These calculated values have been blurred a little, so none is exact

approximate HSE06 run on wurtzite ZnO, S on O's site next to Sn on Zn's site finished: binding energy (positive if they attract) (between neutral defects) = -0.5 eV
approximate HSE06 run on 4H-SiC, one S atom in place of a host C atom adjacent to substitutional O on the C site finished: binding energy, neutral complex from neutral partners = 0.86 eV
approximate HSE06 run on monoclinic ZrO2, first-neighbour pair formed by F occupying one O site and F on the O sublattice finished: binding energy (positive if they attract) (F_O(0) + F_O(0) → F_O–F_O(0)) = -0.36 eV
approximate HSE06 run on beta-Si3N4, substitutional O on the N site immediately neighbouring one Mg atom in place of a host Si atom (remark: the host may rearrange around Mg_Si–O_N(-3); the host may rearrange around O_N(-1)) finished: charge-conserving binding energy for Mg_Si(-2) + O_N(-1) → Mg_Si–O_N(-3) = -0.11 eV
approximate HSE06 run on monoclinic HfO2 (P21/c), Li_i defect as a nearest neighbour of the In_Hf substitutional defect finished: binding energy of the complex formed via In_Hf(-1) + Li_i(+1) → In_Hf–Li_i(0) = 0.29 eV
approximate HSE06 run on α-Al2O3, complex of a F_O substitution and substitutional Ge on the Al sublattice finished: binding energy (positive if they attract) (F_O(+1) + Ge_Al(-1) → F_O–Ge_Al(0)) = 1.36 eV
approximate HSE06 run on InGaZnO4 (P2/m), nearest-neighbor pair of an O_i interstitial and a Sn_Ga substitution, an ordered alloy (remark: Sn_Ga–O_i(+1) is lower with its parts further apart) finished: binding energy at E_F = mid-gap = -0.12 eV
approximate HSE06 run on cubic ZnSe, H interstitial beside In substituting for Zn finished: E_B (neutral) = 1.95 eV
approximate HSE06 run on beta-Ga2O3 (C2/m), Mg substituting for Ga next to substitutional Zn on the Ga site finished: binding energy (attraction positive) for Mg_Ga(0) + Zn_Ga(0) → Mg_Ga–Zn_Ga(0) = 0.23 eV
approximate HSE06 run on HfZrO4 (Pc), W on the Hf site beside a Sr atom occupying a Hf site, an ordered alloy finished: binding energy (positive if they attract) (Sr_Hf(-2) + W_Hf(+1) → Sr_Hf–W_Hf(-1)) = 0.31 eV
approximate HSE06 run on CuAu-I ordered InGaAs2 (P-4m2), S on As's site next to Sn on In's site, an ordered alloy finished: pair binding energy for a Fermi level at the valence band's top = -0.72 eV
approximate HSE06 run on diamond cubic Si, Pt-on-Si substitution immediately neighbouring one Sn atom in place of a host Si atom finished: energy gain upon Pt_Si(+1) + Sn_Si(0) → Pt_Si–Sn_Si(+1) = 0.15 eV